Surrogate-model predictions for materials that may not exist (not simulated directly).

C9H9BrO3 [C2] | ML-r2SCAN+rVV10 (remark: without LO-TO splitting) | top optical phonon: 3256 cm-1
BiRb2Cs(210) surface [Fm-3m] | ML-r2SCAN+rVV10 | ionization energy: 1.96 eV
La4Fr5Si4O16F [I-4] | ML-DFT (r2SCAN) | hole mass: 8.6 m_e
ZnBe3C2 [P63mc] | ML-r2SCANh | predicted band gap: 1.58 eV